AsO5V [No. 5], temperature: 300 by ML-r²SCAN → Tr(κ_L)/3 of the isotopically pure material at 300 K (BTE, r2SCAN functional) 5 W/(m K)
HgCdAs4O12 [C2/m], temperature: 300 by ML-r²SCAN → Tr(κ_L)/3 of the isotopically pure material at 300 K (BTE, r2SCAN functional) 4 W/(m K)
ScTaO4 [P2/c], at 300 K by ML-r²SCAN → phonon thermal conductivity of the isotopically pure crystal 10 W/(m K)
Si2N2Te [Cmc21], temperature: 300 by ML-r²SCAN+rVV10 → Tr(κ_L)/3 of the isotopically pure material at 300 K (BTE, r2SCAN functional) 35 W/(m K)
BGd3O6 [No. 36], at 300 kelvin by ML-r²SCAN → phonon thermal conductivity of the isotopically pure crystal 4 W/(m K)
ordered RhPoI0.5Br0.5 [No. 8], at 300 kelvin by ML-r²SCAN+rVV10 → phonon thermal conductivity of the isotopically pure crystal 5 W/(m K)
Al7FeMo4O24 [P42/mnm], at 300 K by ML-r²SCAN+U → phonon thermal conductivity of the isotopically pure crystal 10 W/(m K)
Ag3P6Sn5 [No. 217] by ML-r²SCAN → Tr(κ_L)/3 of the isotopically pure material at 300 K (BTE, r2SCAN functional) 0.6 W/(m K)
TcCd11As24 [C222], temperature: 300 by ML-r²SCAN+rVV10 → Tr(κ_L)/3 of the isotopically pure material at 300 K (BTE, r2SCAN functional) 2.0 W/(m K)
SrPb2O3 [C2], at 300 K by ML-r²SCAN → phonon thermal conductivity of the isotopically pure crystal 1.9 W/(m K)
Ca5Sn2Te6 [No. 55], at 300 kelvin by ML-r²SCAN → phonon thermal conductivity of the isotopically pure crystal 1.3 W/(m K)
Mg2Zn4Pt3O12 [P-6] by ML-r²SCAN → Tr(κ_L)/3 of the isotopically pure material at 300 K (BTE, r2SCAN functional) 15 W/(m K)